Machine-learning estimates for possibly hypothetical materials (not calculations).

[ML-DFT-r2SCAN] Be3Ti deposited on HfO2 (remark: a learned potential made the glass; this method failed a lab check): effective work function = 3.6 eV
[ML-DFT-r2SCAN] CdZr deposited on SiO2 (remark: a learned potential made the glass; this method failed a lab check): effective work function = 3.7 eV
[ML-DFT-r2SCAN] CoNb on amorphous ZrO2 (remark: a learned potential made the glass; this method failed a lab check): effective work function = 4.0 eV
[ML-DFT-r2SCAN] crystalline YZrN2 deposited on HfSiO4 (remark: a learned potential made the glass; this method failed a lab check): effective work function = 3.6 eV
[ML-DFT-r2SCAN] crystalline RuW deposited on Al2O3, interfacial oxygen 7 nm⁻² (remark: a learned potential made the glass; this method failed a lab check): effective work function = 5.3 eV
[ML-DFT-r2SCAN] Al3Fe deposited on SiO2 (remark: a learned potential made the glass; this method failed a lab check): effective work function = 4.0 eV
[ML-DFT-r2SCAN] largely disordered MoBa deposited on Al2O3, interfacial oxygen 7 nm⁻² (remark: a learned potential made the glass; this method failed a lab check): effective work function = 3.0 eV
[ML-DFT-r2SCAN] RhSc deposited on ZrO2, interfacial oxygen 2 nm⁻² (remark: a learned potential made the glass; this method failed a lab check): effective work function = 3.7 eV
[ML-DFT-r2SCAN] Ti3Ta deposited on Al2O3, interfacial oxygen 7 nm⁻² (remark: a learned potential made the glass; this method failed a lab check): effective work function = 3.7 eV
[ML-DFT-r2SCAN] crystalline Nb3Zn deposited on ZrO2, interfacial oxygen 2 nm⁻² (remark: a learned potential made the glass; this method failed a lab check): effective work function = 3.7 eV
[ML-DFT-r2SCAN] PtY deposited on Al2O3, interfacial oxygen 4.5 nm⁻² (remark: a learned potential made the glass; this method failed a lab check): effective work function = 3.8 eV
[ML-DFT-r2SCAN] MnMo deposited on Al2O3 (remark: a learned potential made the glass; this method failed a lab check): effective work function = 4.0 eV
[ML-DFT-r2SCAN] IrOs deposited on Al2O3 (remark: a learned potential made the glass; this method failed a lab check): effective work function = 4.8 eV
[ML-DFT-r2SCAN] largely disordered RuTl on amorphous HfO2 with 2 O/nm² between them (remark: a learned potential made the glass; this method failed a lab check): effective work function = 4.7 eV
[ML-DFT-r2SCAN] Ta3Sc deposited on Al2O3 (remark: a learned potential made the glass; this method failed a lab check): effective work function = 3.6 eV
[ML-DFT-r2SCAN] crystalline Ta3MoN4 deposited on ZrO2 (remark: a learned potential made the glass; this method failed a lab check): effective work function = 4.4 eV
[ML-DFT-r2SCAN] Au3Ba deposited on Al2O3, interfacial oxygen 7 nm⁻² (remark: a learned potential made the glass; this method failed a lab check): effective work function = 4.6 eV
[ML-DFT-r2SCAN] Ru3Pb deposited on Al2O3, interfacial oxygen 2 nm⁻² (remark: a learned potential made the glass; this method failed a lab check): effective work function = 4.8 eV
[ML-DFT-r2SCAN] Pt3Co deposited on ZrO2 (remark: a learned potential made the glass; this method failed a lab check): effective work function = 5.0 eV
[ML-DFT-r2SCAN] Ag3Hf on amorphous HfO2 (remark: a learned potential made the glass; this method failed a lab check): effective work function = 3.7 eV
[ML-DFT-r2SCAN] Ag3Hf deposited on HfSiO4 (remark: a learned potential made the glass; this method failed a lab check): effective work function = 4.0 eV
[ML-DFT-r2SCAN] crystalline MoV on amorphous Al2O3 (remark: a learned potential made the glass; this method failed a lab check): effective work function = 4.1 eV
[ML-DFT-r2SCAN] largely disordered Pt3Cr deposited on HfO2 (remark: a learned potential made the glass; this method failed a lab check): effective work function = 4.9 eV
[ML-DFT-r2SCAN] crystalline Zr3WC4 deposited on SiO2 (remark: a learned potential made the glass; this method failed a lab check): effective work function = 3.8 eV
[ML-DFT-r2SCAN] largely disordered NiTl deposited on HfO2, interfacial oxygen 4.5 nm⁻² (remark: a learned potential made the glass; this method failed a lab check): effective work function = 4.8 eV
[ML-DFT-r2SCAN] largely disordered Ca3Ba deposited on HfSiO4 (remark: a learned potential made the glass; this method failed a lab check): effective work function = 3.6 eV
[ML-DFT-r2SCAN] Ru3Si deposited on HfO2, interfacial oxygen 4.5 nm⁻² (remark: a learned potential made the glass; this method failed a lab check): effective work function = 4.9 eV
[ML-DFT-r2SCAN] TaRu deposited on HfO2 (remark: a learned potential made the glass; this method failed a lab check): effective work function = 3.9 eV
[ML-DFT-r2SCAN] Zn3Lu deposited on ZrO2 (remark: a learned potential made the glass; this method failed a lab check): effective work function = 3.7 eV
[ML-DFT-r2SCAN] NbRe on amorphous ZrO2 with 7 O/nm² between them (remark: a learned potential made the glass; this method failed a lab check): effective work function = 4.2 eV
[ML-DFT-r2SCAN] V3Y on amorphous HfO2 (remark: a learned potential made the glass; this method failed a lab check): effective work function = 3.3 eV
[ML-DFT-r2SCAN] crystalline TlPd deposited on HfO2, interfacial oxygen 4.5 nm⁻² (remark: a learned potential made the glass; this method failed a lab check): effective work function = 5.7 eV